Throughout this document, values are a machine-learned model's estimates of what the named functional would produce, not calculations or measurements. Some random noise has been added.

According to surrogate r²SCAN+rVV10, the work of separation for Au(111)/HfN(110) (rock salt type) with chlorine at an areal density of 7.6 nm^-2 between film and substrate (remark: this method has passed no lab check, and failed one on pairs that react) equals 0.2 J/m2.
Surrogate r2SCAN relaxed separation energy per unit area for the Y(0001)/ZrO2(001) (tetragonal zirconia structure) junction incorporating 12.0 chlorine atoms per square nanometre (remark: not checked against measurements): about 1.0 J/m2.
Going by surrogate r2SCAN, the separation energy per unit area (after relaxation, impurity kept on the side that minimizes the energy) for the Al(001)/HfSi2(111) (C49 type) stack with an amount of titanium equivalent to 0.20 ML between the layers (remark: not checked against measurements) should be about 2.3 J/m2.
Note on Rh(001) on PdCoO2(01-12) (delafossite type) with an amount of oxygen equivalent to 1.00 ML where the two meet (remark: this method has passed no lab check, and failed one on pairs that react): work of separation (relaxed separated slabs minus the joined interface, per unit area, with the impurity on its preferred side) with surrogate r²SCAN+rVV10 is 1.9 J/m2.
Our surrogate r²SCAN+rVV10 estimate of the work of separation (relaxed separated slabs minus the joined interface, per unit area, with the impurity on its preferred side) for the Sb(0001)/Zr-terminated ZrB2(0001) (aluminium diboride type) interface with carbon at a dose of 8.7e14 cm^-2 (remark: this method has passed no lab check, and failed one on pairs that react) is 0.8 J/m2.
For a system consisting of W2C(101) (ζ-Fe2N type) coated with Tl(0001), with boron at a coverage of 1/2 ML at the boundary (remark: this method has passed no lab check, and failed one on pairs that react), the surrogate r²SCAN+rVV10 work of adhesion (energy per area to part the interface into relaxed surfaces, leaving the impurity where the energy is lower) is 1.3 J/m2.
As for a layer of W(110) on a substrate of LaScO3(100) (orthorhombic perovskite type) with carbon at an areal density of 6.6 nm^-2 sandwiched between them (remark: not checked against measurements), the relaxed separation energy per unit area with surrogate r2SCAN comes out at about 1.4 J/m2.
Q: What is the surrogate r²SCAN+rVV10 relaxed work of adhesion for the Au(001)/MoO2(010) (tugarinovite type) boundary decorated with chlorine at 1.9 atoms per nm² (remark: this method has passed no lab check, and failed one on pairs that react)? A: 0.66 J/m2.
This section concerns Rh(111) on PtCoO2(11-20) (delafossite type) with nitrogen at an areal density of 4.3 nm^-2 where the two meet (remark: this method has passed no lab check, and failed one on pairs that react), whose work of separation (relaxed separated slabs minus the joined interface, per unit area, with the impurity on its preferred side) in surrogate r²SCAN+rVV10 is about 2.2 J/m2.
Surrogate r2SCAN relaxed film-substrate work of separation for the Nb(110)-on-TiO2-terminated BaTiO3(001) (cubic perovskite type) interface carrying nitrogen at an areal density of 12.6 nm^-2 (remark: not checked against measurements): 0.9 J/m2.
Q: What is the surrogate r²SCAN+rVV10 relaxed work of separation (cost per unit area of detaching the film, with the impurity on the more favourable face) for TiN(001) bonded to Mo-terminated Mo2B(001) (CuAl2 type) with an amount of titanium equivalent to 0.58 ML in between (remark: this method has passed no lab check, and failed one on pairs that react)? A: 3.6 J/m2.
At the surrogate r2SCAN level, the film-substrate work of separation (including relaxation, with the impurity remaining on the surface where it is more stable) for the Cu(111)-on-SnO2(101) (rutile type) interface carrying hydrogen at a coverage of 1/2 ML (remark: not checked against measurements) is about 0.88 J/m2.
The relaxed adhesion energy (work per area to split the interface, minimized over which surface keeps the impurity) for Ag(111) deposited over boron at a dose of 1.2e15 cm^-2 on Ta3N5(110) (pseudobrookite type) (remark: not checked against measurements), according to surrogate r2SCAN, is 1.2 J/m2.
Next is the Sr(111)/TiAl-terminated Ti3AlC(001) (antiperovskite type) junction incorporating chlorine at 10.8 atoms per nm² (remark: not checked against measurements), where surrogate r2SCAN puts the relaxed separation work (lower of the values for leaving the impurity on the film or on the substrate) at 0.4 J/m2.
If surrogate r²SCAN+rVV10 is used for the NiAl(110)-on-TiO2-terminated SrTiO3(001) (cubic perovskite type) interface carrying 13.2 atoms/nm² of aluminum (remark: this method failed a lab check: a work of adhesion's change between two substrates), the resulting work of separation after relaxation is about 1.8 J/m2.
Property: relaxed work of adhesion; system: the Pt(111)-on-Pt-terminated PtCoO2(0001) (delafossite type) interface carrying 6.3 atoms of sulfur per square nanometre (remark: not checked against measurements); surrogate r2SCAN value: 1.4 J/m2.
